| crystal | space group | system | functional | remark | deepest defect level measured from the nearest band edge [eV] |
|---|---|---|---|---|---|
| C1 S14 | No. 166 | B substituting for C (B_C) | ML-r²SCAN+rVV10, against HSE06's band edges | - | 1.14 |
| Ga1 O1 P1 Se3 | No. 1 | Li substituting for Ga (Li_Ga) | ML-r²SCAN+rVV10, against HSE06's band edges | - | 1.06 |
| Al1 Mg1 Sb1 Se1 | No. 31 | Zn substituting for Al (Zn_Al) | ML-r²SCAN+rVV10, against HSE06's band edges | - | 0.392 |
| Ag1 Sc1 Te4 V2 | No. 160 | interstitial Ni atom (Ni_i) | ML-r²SCAN+rVV10, against HSE06's band edges | - | 0.351 |
| La2O3 | Ia-3 | Ga on La's site | ML-r²SCAN, against HSE06's band edges | - | 1.21 |
| Sn3GeO8 | Immm | interstitial Ag | ML-r²SCAN, against HSE06's band edges | - | 0.85 |
| zinc zirconate | No. 2 | Na substituting for Zn (Na_Zn) | ML-r²SCAN, against HSE06's band edges | - | 1.02 |
| Cl1 S1 Sc1 | No. 59 | Mn substituting for Sc (Mn_Sc) | ML-r²SCAN+rVV10, against HSE06's band edges | - | 1.09 |
| Ba1 O16 Ta6 | No. 38 | Sm substituting for Ta (Sm_Ta) | ML-r²SCAN, against HSE06's band edges | 4f levels left out | 1.00 |
| MgW2O7 | P21/c | O vacancy | ML-r²SCAN, against HSE06's band edges | - | 1.52 |
| ordered ZnTe0.75Se0.25 | No. 215 | interstitial Cl atom (Cl_i) | ML-r²SCAN+rVV10, against HSE06's band edges | - | 0.71 |
| In2Ga2TeS5 | P31 | V on Ga's site | ML-r²SCAN, against HSE06's band edges | - | 0.75 |
| calcium gallate | No. 62 | Co substituting for Ga (Co_Ga) | ML-r²SCAN, against HSE06's band edges | - | 2.07 |
| zinc metatitanate | No. 148 | N substituting for O (N_O) | ML-r²SCAN+rVV10, against HSE06's band edges | - | 1.85 |
| Bi2Se3O12 | P21/c | N on O's site | ML-r²SCAN, against HSE06's band edges | - | 2.00 |
| Ag2 Cu1 Ta1 Te4 | No. 111 | interstitial Cl atom (Cl_i) | ML-r²SCAN, against HSE06's band edges | - | 0.54 |
| Bi6 Mo1 O12 | No. 148 | interstitial H atom (H_i) | ML-r²SCAN, against HSE06's band edges | - | 0.427 |
| Pr2 S5 Th1 | No. 62 | Mn substituting for S (Mn_S) | ML-r²SCAN, against HSE06's band edges | 4f levels left out | 0.79 |
| Cu2 Se2 Si1 Te2 Zn1 | No. 5 | As substituting for Se (As_Se) | ML-r²SCAN, against HSE06's band edges | - | 0.273 |
| Na2B2MoSe3O16 | Cmc21 | Ta on Se's site | ML-r²SCAN+rVV10, against HSE06's band edges | - | 1.82 |
| hafnium diselenide | No. 164 | interstitial H atom (H_i) | ML-r²SCAN+rVV10, against HSE06's band edges | - | 0.280 |
| O19 Sr7 W4 | No. 12 | Nb substituting for W (Nb_W) | ML-r²SCAN, against HSE06's band edges | - | 1.13 |
| Cd1 N2 Si1 | No. 33 | As substituting for Si (As_Si) | ML-r²SCAN, against HSE06's band edges | - | 0.451 |
| Ba1 O4 Si1 Sr1 | No. 19 | interstitial Na atom (Na_i) | ML-r²SCAN, against HSE06's band edges | - | 1.02 |